Task: estimate the ML-r2SCAN meta-GGA result for CdZnS2 in I-42d.
Answer: reflectance below the gap 0.161